Estimates, from a fitted model

For each compound: ML-estimated elastic stiffness c_13 [GPa]; ML-estimated Debye temperature [K]; ML-estimated highest phonon frequency [cm⁻¹]; ML-estimated melting temperature T_m [K]; ML-estimated thermal conductivity λ [W/(m K)]
Fe6Si0.99Ge0.01 = 102 440 347 1500 21.8
LuH3O3 = 41.3 390 3777 990 3.05
Ca3Ag2SnI3F9 = 23.9 210 511 920 0.63